ML estimates for materials that may not exist (not first-principles results):

Compound & Symmetry & Functional & Remark & Predicted energy band gap [eV] \\
\hline
triclinic Mg₄TiSn₃O₁₂ & P1̄, No. 2 & ML-HSE06 & - & 4.6 \\
orthorhombic CsK₅Ru₂O₉ & Pnma, No. 62 & ML-HSE06 & - & 2.3 \\
Ca4Se3Te & R-3m & ML-HSE06 & - & 2.3 \\
C6H2O2Br4Se9S2 & C2 & ML-HSE06+D3 & - & 2.4 \\
orthorhombic MgP₈N₁₄ & Cmcm, No. 63 & ML-HSE06 & - & 5.2 \\
monoclinic C₈H₈O₃S & P2₁/c, No. 14 & ML-evGW0 & - & 5.8 \\
Cu4GeS4 & P21/c & ML-HSE06 & - & 1.5 \\
Rb2Mn3O8 & C2/m & ML-HSE06 & - & 0.2 \\
rhombohedral Tl₂ScSbSe₄ & R3̄m, No. 166 & ML-HSE06 & - & 0.6 \\
monoclinic FrNaFe₂F₈ & C2/m, No. 12 & ML-HSE06 & - & 5.1 \\
orthorhombic Zr₄AsP₇O₂₈ & Cmmm, No. 65 & ML-HSE06 & - & 4.8 \\
triclinic KCu₄Mg₉BeIn₅Te₂₀ & P1, No. 1 & ML-HSE06 & - & 1.9 \\
monoclinic Yb₂Mn₃Cu₃S₁₆ & P2₁/c, No. 14 & ML-HSE06 & - & 0.1 \\
LaNbO4 & I41/amd & ML-HSE06 & - & 5.7 \\
monoclinic Be₂AlSbTe₂ & Cc, No. 9 & ML-HSE06 & - & 2.1 \\
OP15 & P-1 & ML-HSE06 & - & 1.3 \\
triclinic SrMg₂Ti₈O₁₉ & P1, No. 1 & ML-HSE06 & - & 4.5 \\
rhombohedral Bi₂CdI₂ & R3̄m, No. 166 & ML-HSE06 & - & 0.6 \\
trigonal Cs₃KLi₂(PO₄)₂ & P3̄m1, No. 164 & an ML model of an optimally tuned hybrid with spin-orbit coupling & - & 8.4 \\
tetragonal Rb₃P₆N₁₁ & P4bm, No. 100 & ML-GW (G0W0 from HSE06) & - & 6.2 \\
monoclinic SnBrF & P2₁, No. 4 & ML-HSE06 & - & 3.7 \\
orthorhombic Na₂Mg₃F₈ & Cmcm, No. 63 & ML-HSE06 & - & 8.9 \\
monoclinic BaMg₁₆Cd₁₅Te₃₂ & C2, No. 5 & ML-HSEsol & - & 2.3 \\
monoclinic CuZnP₄O₁₂ & C2/c, No. 15 & ML-GW (G0W0 from r2SCAN) & - & 4.4 \\
tetragonal La₂SiO₅ (lanthanum oxyorthosilicate) & I4̄m2, No. 119 & ML-DD-RSH-CAM & - & 7.5 \\
orthorhombic SnP₄C₇ & Pmn2₁, No. 31 & ML-HSE06 & - & 1.9 \\
triclinic KCaCl₃F₁₈ & P1̄, No. 2 & ML-HSE06 & - & 4.7 \\
UO2(H2AsO2)2·H2O & P21/c & ML-HSE06 & - & 4.3 \\
rhombohedral Ca₂Pb₃O₈ & R3̄m, No. 166 & ML-DD-RSH-CAM with spin-orbit coupling & - & 3.5 \\
tetragonal Cs₄VCu₂Hg₂I₁₂Br₃ & I4/mmm, No. 139 & ML-HSE06 & - & 1.1 \\
orthorhombic NaAgS & Pnma, No. 62 & ML-HSE06 & - & 2.3 \\
CsPrTeBr2 & Ibca & ML-HSE06 & 4f levels left out & 2.7 \\